Estimated by a model fitted to DFT

wurtzite GaN (space group P63mc), C on N's site next to Te on N's site | surrogate HSE06 (remark: shallow levels aren't counted) | E(0/1+) - E_VBM 0.97 eV
ZnTe (space group F-43m), H migration by the interstitial mechanism, zinc-blende, charge -1 | ML-predicted r2SCAN | migration barrier 0.81 eV
C (space group No. 227), nearest-neighbor Li_i–Sn_C pair | ML-HSE06 | pair binding energy for (Sn_C-Li_i)¹⁻ from Sn_C⁰ + Li_i¹⁻ (positive means attraction) 2.39 eV
zinc-blende ZnS (space group No. 216), I_i migration, triply positive | ML-r2SCAN | migration barrier 1.14 eV
monoclinic ZrO2 (space group P21/c), Ca on Zr's site next to Si on O's site | surrogate HSE06 (remark: shallow levels aren't counted) | E(0/2+) - E_VBM 3.25 eV
ferroelectric orthorhombic HfO2, nearest-neighbor Va_Hf–Be_Hf pair | ML-estimated HSE06 (remark: shallow levels aren't counted) | E_CBM - E(1-/0) 4.5 eV
4H-SiC (space group No. 186), Cd_i migration, net charge 0 | ML-r2SCAN | migration barrier 1.04 eV
hexagonal GeO2, nearest-neighbor Va_O–Mo_Ge pair | estimated HSE06 | pair binding energy for (Mo_Ge-Va_O)⁰ from Mo_Ge⁰ + Va_O⁰ (positive means attraction) 0.56 eV
Si2N2O (space group Cmc21), Zn on Si's site next to a vacancy of Si | surrogate HSE06 | pair binding energy for (Zn_Si-Va_Si)⁰ from Zn_Si¹⁻ + Va_Si¹⁺ (positive means attraction) 2.05 eV
zinc-blende BN (space group No. 216), K_i migration, singly positive | estimated r2SCAN | migration barrier 1.73 eV
diamond cubic Si (space group Fd-3m), Pt on Si's site next to interstitial Cu | estimated HSE06 (remark: shallow levels aren't counted) | E(0/1+) - E_VBM 0.47 eV
InP, nearest-neighbor Te_P–Sc_In pair | ML-HSE06 | pair binding energy for (Sc_In-Te_P)¹⁺ from Sc_In⁰ + Te_P¹⁺ (positive means attraction) 0.08 eV
GaAs, nearest-neighbor W_Ga–Sc_Ga pair | surrogate HSE06 (remark: shallow levels aren't counted) | E(2+/3+) - E_VBM 0.16 eV
zinc-blende SiGe (space group F-43m), F on Si's site next to P on Si's site, an ordered alloy | ML-estimated HSE06 | pair binding energy for n-type limit, E_F = E_c (positive means attraction) 0.88 eV
α-Al2O3 (space group R-3c), Cl on O's site next to Ge on Al's site | ML-predicted HSE06 | pair binding energy for neutral defects (positive means attraction) 3.87 eV
CdTe (space group F-43m), In migration by the interstitial mechanism, zinc-blende, charge +1 | ML-r2SCAN | migration barrier 0.9 eV
2H-MoS2, nearest-neighbor Re_Mo–Cu_Mo pair | surrogate HSE06 | pair binding energy for (Cu_Mo-Re_Mo)⁰ from Cu_Mo¹⁻ + Re_Mo¹⁺ (positive means attraction) 0.55 eV
rutile SnO2 (space group No. 136), nearest-neighbor Zr_Sn–Lu_Sn pair | surrogate HSE06 | pair binding energy for (Lu_Sn-Zr_Sn)¹⁻ from Lu_Sn¹⁻ + Zr_Sn⁰ (positive means attraction) 0.17 eV
cubic BAs (space group No. 216), nearest-neighbor Ta_B–Si_B pair | estimated HSE06 | pair binding energy for neutral defects (positive means attraction) 0.17 eV
β-Ga2O3 (space group No. 12), nearest-neighbor N_i–Si_O pair | estimated HSE06 (remark: shallow levels aren't counted) | E_CBM - E(1+/3+) 1.65 eV
hexagonal La2O3 (space group No. 164), nearest-neighbor O_i–Cd_La pair | surrogate HSE06 | pair binding energy for E_F = E_v + E_g/2 (positive means attraction) 0.22 eV
AlAs, vanadium in an interstitial position adjacent to a Te atom occupying an As lattice site | estimated HSE06 | pair binding energy for (Te_As-vanadium_i)³⁺ from Te_As¹⁺ + vanadium_i²⁺ (positive means attraction) -0.76 eV
zinc-blende ZnSe (space group F-43m), W on Zn's site next to a vacancy of Se | ML-HSE06 | pair binding energy for (W_Zn-Va_Se)³⁺ from W_Zn¹⁺ + Va_Se²⁺ (positive means attraction) -0.47 eV
beta-Si3N4 (space group P63/m), Ta on Si's site next to interstitial O | ML-HSE06 | pair binding energy for neutral defects (positive means attraction) 2.88 eV